Machine-learning estimates, not calculations

{"compound": "Fm-3m ThGe(100) on Im-3m Li(111)", "method": "estimated r2SCAN+rVV10", "interface separation energy [J m-2]": 1.38}
{"compound": "Ti₂GaC(0001) [P6₃/mmc] on a SrTl(111) [Pm3̄m] substrate", "method": "estimated r2SCAN+rVV10", "interface separation energy [J m-2]": 2.39}
{"compound": "Fm-3m Cu(111) on Fm-3m RbI(100)", "method": "estimated r2SCAN+rVV10", "remark": "this method failed a lab check: work of separation", "interface separation energy [J m-2]": 0.4}
{"compound": "Pt₃Si(101̄) [C2/m] on a KMgF₃(110) [Pm3̄m] substrate", "method": "estimated r2SCAN+rVV10", "remark": "this method failed a lab check: work of separation", "interface separation energy [J m-2]": 0.73}
{"compound": "P-62m Pd2Si(10-10) on Pnma SrGd2O4(001)", "method": "estimated r2SCAN+rVV10", "remark": "this method failed a lab check: work of separation", "interface separation energy [J m-2]": 1.46}
{"compound": "SmRh(111) [Pm3̄m] on a Pd₃Sn(111) [Pm3̄m] substrate", "method": "estimated r2SCAN+rVV10", "interface separation energy [J m-2]": 2.93}
{"compound": "Hf₂Si(001) [I4/mcm] on a Ca₂GeO₄(101) [Pnma] substrate", "method": "estimated r2SCAN+rVV10", "remark": "this method failed a lab check: work of separation", "interface separation energy [J m-2]": 1.53}
{"compound": "VN(100) [Fm3̄m] on a Ge(111) [Fd3̄m] substrate", "method": "estimated r2SCAN+rVV10", "remark": "this method failed a lab check: work of separation", "interface separation energy [J m-2]": 1.44}
{"compound": "TiSe₂(0001) [P3̄m1] on an Au(111) [Fm3̄m] substrate", "method": "estimated r2SCAN+rVV10", "interface separation energy [J m-2]": 0.84}
{"compound": "HfS₂(0001) [P3̄m1] on a LaOF(101) [P4/nmm] substrate", "method": "estimated r2SCAN+rVV10", "interface separation energy [J m-2]": 0.35}
{"compound": "Ti₃SiC₂(0001) [P6₃/mmc] on a Hf(0001) [P6₃/mmc] substrate", "method": "estimated r2SCAN+rVV10", "interface separation energy [J m-2]": 5.21}
{"compound": "Nb₂C(100) [Pnma] on a CuGaO₂(112̄0) [R3̄m] substrate", "method": "estimated r2SCAN+rVV10", "remark": "this method failed a lab check: work of separation", "interface separation energy [J m-2]": 2.77}
{"compound": "YSi₂(101̄0) [P6/mmm] on a Cu₂GeTe₃(010) [Imm2] substrate", "method": "estimated r2SCAN+rVV10", "interface separation energy [J m-2]": 0.87}
{"compound": "MgTe₂(100) [Pa3̄] on a K₂PtCl₆(100) [Fm3̄m] substrate", "method": "estimated r2SCAN+rVV10", "interface separation energy [J m-2]": 0.25}
{"compound": "TaB(010) [Cmcm] on a CrB₄(100) [Pnnm] substrate", "method": "estimated r2SCAN+rVV10", "interface separation energy [J m-2]": 5.57}
{"compound": "Sn(100)–V-ended V₃Si(001) (A15 type) interface", "method": "estimated r2SCAN+rVV10", "remark": "this method has passed no lab check, and failed one on pairs that react", "work of interfacial separation per unit area [J m-2]": 2.66}